The following values are all machine-learning estimates of the named functional's results, rather than calculations or measurements. Some random noise has been added.

For the complex binding energy (sum of the two neutral formation energies minus that of the neutral pair) for the Zn-on-Ga substitution directly beside an interstitial Nb atom in zinc-blende GaP, the surrogate HSE06 value is about 2.50 eV.
For reference, the surrogate HSE06 binding energy (cost of moving the two defects far apart, all species neutral) for an interstitial Nb atom captured by the O monovacancy in CeO2 is 1.11 eV.
Based on surrogate HSE06, the neutral binding energy (referenced to the two isolated neutral defects, positive if pairing is favoured) for one Cr atom in an interstitial position and vanadium at a site normally held by Be on neighbouring sites in wurtzite BeO is estimated at 2.0 eV.
What does surrogate HSE06 give for the neutral-state binding energy of a single Li atom replacing Zr as a nearest neighbour of an extra S atom between lattice sites in monoclinic ZrO2? 3.55 eV.
